# Surrogate-model predictions for materials that may not exist

cubic Al4Ag3LaO12 (Im-3), (100) surface, from the bulk band edges
functional: ML-r²SCAN
ionization potential: 6.80 eV

orthorhombic GaDyO3 (Fddd), V_O migration, ion charge: -2, path: the easiest
functional: ML-HSE06 on a learned potential's paths
migration barrier: 0.69 eV

NbRh4Ge (P4/mmm)
functional: ML-r²SCAN
energy of formation: -0.49 eV per atom

monoclinic CoCaTeO5 (C2/c), single Co ↔ Ca site swap, charge: 0
functional: ML-r²SCAN
energy to exchange two nearby atoms: 1.75 eV

In0.875Al0.125As0.6875P0.3125/CdSTe (Te fraction 0.25) heterojunction, coherently strained to (001)-oriented InAs0.125P0.875
functional: ML-HSE06 with spin–orbit coupling
remark: this method failed a lab check
electron barrier from the first layer into the second: -0.04 eV

trigonal Ir8Rh3Ti (P-3m1)
functional: ML-r²SCAN
resistivity at 300 K: 12.6 μΩ cm

orthorhombic Fe3CeBa2O7 (Pmn21)
functional: ML-r²SCAN+U
mean electron mass: 2.68 electron masses

glassy FeCoNiB (atomic ratio Fe:Co:Ni:B = 70:14:5:11)
functional: ML-r²SCAN
remark: a learned potential made the glass; the modulus is about 15% above a fully relaxed glass's
Young's modulus: 157 GPa

monoclinic AlGa2Ca8 (C2/m), (110) surface
functional: ML-r²SCAN
work function: 2.62 eV

orthorhombic VYI5 (Cmcm), temperature: 300 K
functional: ML-r²SCAN+U+rVV10
isotopically pure lattice thermal conductivity: 1.48 W/(m K)

Bi2Se2Te in bilayer form
functional: ML-r²SCAN+rVV10
remark: this method failed a lab check
work of separation: 0.292 J/m²

LuPd(100) on a SrTiN2(001) substrate
functional: ML-r²SCAN+rVV10 with HSE06 band edges
remark: this method failed a lab check
electron barrier: 0.18 eV

β-Al0.5In0.5GaO3/β-(Al0.125Ga0.875)2O3 heterojunction, coherently strained to (010)-oriented β-AlGaO3
functional: an ML model of a dielectric-dependent hybrid with spin–orbit coupling
remark: this method failed a lab check
electron barrier from the first layer into the second: 0.47 eV

CrMnIrAl (F-43m)
functional: ML-r²SCAN
estimated band gap: 0.00 eV

rhombohedral PuNa2RbCl6 (R-3)
functional: ML-r²SCAN+rVV10
estimated band gap: 1.12 eV

monoclinic SnIr2Nb2Si (Pm)
functional: ML-r²SCAN, quasi-harmonic to first order
mean linear thermal expansion at 300 K by r2SCAN: 5.6 10⁻⁶/K

KNb0.75Sb0.25O3/NaSbO3 on PrScO3(001)
functional: an ML model of a dielectric-dependent hybrid with spin–orbit coupling
remark: this method failed a lab check
hole barrier from the first layer into the second: 0.36 eV

Pnma SrNbO3(010) on P212121 BaGeO3(001)
functional: ML-r²SCAN+rVV10
remark: this method failed a lab check
work of separation: 1.37 J/m²

rhombohedral MoW2Zr2YC6 (R3m)
functional: ML-r²SCAN
bulk modulus: 274 GPa

monoclinic Ga2Rh8Cr (C2/m)
functional: ML-r²SCAN
energy of formation: -0.26 eV per atom

LaSbTeS glass (atomic ratio La:Sb:Te:S = 9:8:38:45)
functional: ML-r²SCAN with HSE06's shift
remark: a learned potential made the glass; this method failed a lab check
estimated Tauc gap: 0.87 eV

trigonal GaBiTeO6 (P-31c)
functional: ML-r²SCAN
static permittivity: 25.4

orthorhombic Sc2GeS4 (Pnma), (210) surface
functional: ML-r²SCAN
surface energy: 0.48 J/m²

orthorhombic AlPd4Y (Cmmm)
functional: ML-r²SCAN
bulk modulus: 143 GPa